These calculated values have been blurred a little, so none is exact

crystal & system & theory & binding energy E$_b$ (n-type limit, E$_F$ = E$_c$, energy cost of separating the pair) [eV] \\
\hline
diamond (carbon) & nearest-neighbor V$_{\mathrm{C}}$–As$_{\mathrm{C}}$ pair & approximate DFT-HSE06 & 10.69 \\